Machine-learning estimates, not calculations

film of K(110) on Li2O(110) (antifluorite structure); surrogate r²SCAN+rVV10 (remark: this method failed a lab check: a work of adhesion's change between two substrates); work of separation 0.37 J/m²
Ti(0001) on Ti-ended Ti2AlN(0001) (211 MAX structure); surrogate r²SCAN+rVV10 (remark: this method has passed no lab check, and failed one on pairs that react); work of separation 4.62 J/m²